Machine-learning estimates, not calculations

ML-estimated r²SCAN gives P hopping between interstitial positions in rutile TiO2 (P42/mnm, No. 136) (charge state +3) a migration barrier of 1.42 eV.
ML-r²SCAN gives S migration by the interstitial mechanism in CaF2 (Fm-3m) (fluorite-type, charge -2) a migration barrier of 0.99 eV.
estimated r²SCAN gives C migration by the vacancy mechanism in Ni (Fm-3m) (fcc, on Ni's site, paired with a vacancy of Ni) a migration barrier of 1.17 eV.
ML-estimated r²SCAN predicts that Zr migration by the vacancy mechanism in Pt (Fm-3m) (fcc, on Pt's site, paired with a vacancy of Pt) has a migration barrier of 1.62 eV.
ML-HSE06 gives vacancy-mediated As diffusion on the O sublattice in bixbyite Sc2O3 (Ia-3, No. 206) (charge state -1) a migration barrier of 3.19 eV.
ML-estimated r²SCAN gives Au hopping between interstitial positions in β-Si3N4 (P63/m, No. 176) (charge state 0) a migration barrier of 0.26 eV.
estimated r²SCAN gives vacancy-mediated Au diffusion on the C sublattice in diamond-cubic C (Fd-3m, No. 227) (charge state +1) a migration barrier of 7.18 eV.
ML-r²SCAN predicts that S hopping between interstitial positions in orthorhombic Si2N2O (Cmc21, No. 36) (charge state +2) has a migration barrier of 0.9 eV.
surrogate r²SCAN gives Ru hopping between interstitial positions in polar orthorhombic HfO2 (Pca21, No. 29) (charge state +1) a migration barrier of 2.44 eV.
ML-estimated HSE06 gives Ge hopping between interstitial positions in ZnTe (charge state -2) a migration barrier of 0.86 eV.
ML-predicted r²SCAN predicts that As migration by the vacancy mechanism in Rh (Fm-3m) (fcc, on Rh's site, paired with a vacancy of Rh) has a migration barrier of 1.4 eV.
ML-predicted r²SCAN predicts that vacancy-mediated Se diffusion on the O sublattice in monoclinic ZrO2 (P21/c, No. 14) (charge state -2) has a migration barrier of 3.25 eV.